Rough figures, taken from calculations and perturbed at random

{"formula": "4H-SiC", "sg": "P63mc", "case": "Mg_Si-H_i pair", "xc": "approximate HSE06", "+1/0 thermodynamic level (from VBM) [eV]": 0.1}
{"formula": "HfO2", "sg": "Pca21", "case": "F on O's site next to Si on Hf's site", "xc": "approximate HSE06", "thermodynamic +1/-1 level above the valence band [eV]": 4.92}
{"formula": "hafnon, HfSiO4", "case": "F_O-V_Hf complex", "xc": "approximate HSE06", "remark": "F_O–v_Hf(-5) has rearranged away from the named sites; the host may rearrange around F_O–v_Hf(-5); F_O–v_Hf(-5) may not be converged", "transition level above valence band (-3/-5) [eV]": 7.05}
{"formula": "zincite (ZnO)", "case": "S on O's site", "xc": "approximate HSE06", "remark": "the host may rearrange around S_O(+2)", "transition level above valence band (+2/0) [eV]": -0.1}
{"formula": "HfZrO4", "sg": "Pc", "case": "substitutional Y on the Hf sublattice beside Sr at a Hf site, an ordered alloy", "xc": "approximate HSE06", "remark": "the host may rearrange around Sr_Hf–Y_Hf(+1)", "+1/0 thermodynamic level (from VBM) [eV]": 0.82}
{"formula": "monoclinic ZrO2", "case": "substitutional N on the O sublattice", "xc": "approximate HSE06", "transition level for +2/-1 relative to the VBM [eV]": 1.33}
{"formula": "alpha-Al2O3", "sg": "R-3c", "case": "missing Al atom paired with a missing O atom", "xc": "approximate HSE06", "+1/0 level, VBM-referenced [eV]": 1.1}
{"formula": "β-Ga2O3", "sg": "C2/m", "case": "C_O substitution next to substitutional Fe on the Ga sublattice", "xc": "approximate HSE06", "ε(-1/-2) − E_V [eV]": 4.32}
{"formula": "hexagonal La2O3", "case": "nearest-neighbour configuration of a single Hf atom replacing La and the Sr_La substitutional defect", "xc": "approximate HSE06", "thermodynamic 0/-1 level above the valence band [eV]": 4.87}
{"formula": "β-Si3N4", "case": "nearest-neighbor pair of an extra, interstitial oxygen atom and substitutional silicon on the nitrogen sublattice", "xc": "approximate HSE06", "remark": "Si_N–O_i can rearrange into a lower defect", "-1/-3 level, VBM-referenced [eV]": 4.58}
{"formula": "zinc-blende InP", "case": "nearest-neighbour configuration of Si on the In sublattice and Se at a site normally held by P", "xc": "approximate HSE06", "remark": "at or just beyond a band edge in HSE06", "transition level above valence band (+2/0) [eV]": 1}